A fitted model's guesses for possibly hypothetical materials

| Crystal | Symmetry | Case | Method | Remark | Result |
|---|---|---|---|---|---|
| NdOBr | P4/nmm | Sn on Nd's site | ML-r2SCAN with HSE06 band edges | further charges may be stable; 4f levels left out | (1+/0) donor level above the valence band 2.33 eV |
| BeBiIO<sub>2</sub> | P4mm | - | ML-r2SCAN+D4 | - | K<sub>0</sub> 49.0 GPa |
| PtCu2H5 | P4/mmm | (100) surface | ML-DFT-r2SCAN | - | E<sub>vac</sub> − E<sub>F</sub> 4.81 eV |
| LaSc<sub>0.25</sub>Al<sub>0.75</sub>O<sub>3</sub>/La<sub>0.5</sub>Bi<sub>0.5</sub>Ga<sub>0.25</sub>Sc<sub>0.75</sub>O<sub>3</sub> heterojunction, strained to Ba<sub>0.5</sub>Sr<sub>0.5</sub>Sn<sub>0.5</sub>Ge<sub>0.5</sub>O<sub>3</sub> (001) | - | - | an ML model of a dielectric-dependent hybrid + SOC | this method failed a lab check | barrier height for holes going from LaAl<sub>0.75</sub>Sc<sub>0.25</sub>O<sub>3</sub> to La<sub>0.5</sub>Bi<sub>0.5</sub>Ga<sub>0.25</sub>Sc<sub>0.75</sub>O<sub>3</sub> -0.78 eV |
| CoHfPtRh | Pmmm | - | ML-DFT-r2SCAN | - | ΔE<sub>f</sub> -0.75 eV per atom |
| In0.4375Al0.5625As0.375Sb0.625/In0.375Al0.625As0.75Sb0.25 on GaSb(001) | - | - | ML-HSE06 + SOC | this method failed a lab check | barrier height for holes going from In<sub>0.4375</sub>Al<sub>0.5625</sub>As<sub>0.375</sub>Sb<sub>0.625</sub> to In<sub>0.375</sub>Al<sub>0.625</sub>As<sub>0.75</sub>Sb<sub>0.25</sub> 0.16 eV |
| tin selenide | Fm-3m | Sn–Se antisite pair, charge: 0 | ML-r2SCAN+rVV10 | - | energy cost of swapping two nearby atoms 2.16 eV |
| bismuth monoselenide | R-3m | neutral V<sub>Se</sub> defect, selenium-rich environment | ML-r2SCAN+rVV10 | - | formation energy 1.84 eV |
| BaLaO<sub>2</sub> | P-31m | - | ML-DFT-r2SCAN | - | shear modulus μ 45.6 GPa |
| Ir<sub>4</sub>Sc<sub>5</sub>Zn (110) surface | P4/mmm | - | ML-DFT-r2SCAN | - | E<sub>vac</sub> − E<sub>F</sub> 4.05 eV |
| a-B<sub>77</sub>Si<sub>23</sub> | - | - | ML-DFT-r2SCAN | a learned potential made the glass | density ρ 4.40 g cm⁻³ |
| Pd<sub>2</sub>Ge/4H-SiC(000-1) contact | - | - | ML-r2SCAN with HSE06 band edges | this method failed a lab check | Schottky barrier height for electrons 1.13 eV |
| Y3BiO6 | R-3 | - | ML-DFT-r2SCAN | - | ΔE<sub>f</sub> -3.15 eV per atom |
| Rh<sub>2</sub>Si/GaN(000-1) contact | - | - | ML-DFT-r2SCAN | - | specific interfacial energy 1.81 J/m² |
| In(101)/AlF<sub>3</sub>(01−12) | - | - | ML-r2SCAN+rVV10 with HSE06 band edges | - | Schottky barrier height for electrons 1.40 eV |
| BiCaCrO<sub>6</sub>Ti | Pc | at T = 300 K | ML-r2SCAN+U | - | isotope-pure lattice thermal conductivity (LTC) 2.48 W/mK |
| H3N11 | F-43m | at 300 K | ML-DFT-r2SCAN | - | isotope-pure lattice thermal conductivity (LTC) 1.36 W/mK |
| V3MoFe2B4 | Amm2 | - | ML-DFT-r2SCAN | - | K<sub>0</sub> 264 GPa |
| BaRuTi2O7 | C2 | - | ML-r2SCAN+U | - | shear modulus μ 53 GPa |
| BaHf0.5Ge0.5O3/KNbO3 on SrTiO3(001) | - | - | an ML model of a dielectric-dependent hybrid + SOC | this method failed a lab check | barrier height for electrons going from BaHf<sub>0.5</sub>Ge<sub>0.5</sub>O<sub>3</sub> to KNbO<sub>3</sub> -3.44 eV |
| Be3Cd2Si3Ge2Sb10 | P-1 | Be on Sb's site | ML-r2SCAN+rVV10 with HSE06 band edges | further charges may be stable | (0/1-) acceptor level above the valence band 0.00 eV |
| YBi3Te6 | I4/m | - | ML-DFT-HSE06 | - | estimated VBM–CBM gap 1.23 eV |
| AuLa on amorphous Al2O3 | - | - | ML-DFT-r2SCAN | a learned potential made the glass; this method failed a lab check | eWF 3.43 eV |
| BaGdO2F | Pnma | (121) surface | ML-DFT-r2SCAN | - | valence band maximum below the vacuum level 4.71 eV |